ML estimates for possibly hypothetical materials (not calculations).

Calculations on the (1 0 0) facet of Ta4CSi [C2/m] with ML-r²SCAN yield an electron work function of 4.71 eV.